Crystal, Theory, Remark, Valence band offset ΔEv (positive if lower in PbTiO3) [eV]
YInO3/PbTiO3 on SrTiO3(001), an ML model of a dielectric-dependent hybrid + spin-orbit coupling, this method failed a lab check, -0.9